Machine-learning estimates for possibly hypothetical materials (not simulated directly)

Compound	Symmetry	Theory	Energy of formation [eV/atom]
In6Zr9Hf2La2	P4/mmm, #123	ML-DFT-r2SCAN	-0.30
LaY2PdPb3Si2	Amm2	ML-DFT-r2SCAN	-0.65